Estimates, from a fitted model

# ML-estimated Debye temperature [kelvin]; ML-estimated formation energy [eV/atom]
cubic HfP12 (#225) | 350 -0.25
DyOs2 | 270 -0.28
LuZnPd2 | 220 -0.80
CuIr2Te3.7S0.3 | 160 -0.28
Re2Mo3As3 | 330 -0.22
Mn3GeAs | 330 -0.24
Mo5P2.1B0.9 | 490 -0.48
PPt2Sn | 200 -0.54
La(AlIr)2 | 240 -0.88
Li3Au3Sn4 | 200 -0.38
Ga3.96Ir0.04Fe3 | 370 -0.19
Ta0.78V0.22 | 250 -0.02
La2.95Y0.05Al | 160 -0.28
CuRh2Se3.8S0.2 | 200 -0.44
Re3Sb | 280 0.21
Zn10Bi2Rh3 | 250 -0.26
Ta2I | 180 -0.26
SrRu4P12 | 570 -0.64
ScBi2 | 170 -0.53
Na6CdS4 | 300 -1.20
NaSr2I5 | 130 -1.82
HfSiRh | 340 -1.11
P2PdPt | 280 -0.56
cubic YbRh2Tl (#225) | 210 -0.50